formula, space group, theory, bulk elastic modulus [GPa]
Hf5WC5, C2/m, ML-r²SCAN, 240
Nb5AlSb3, P63/mcm, ML-r²SCAN, 156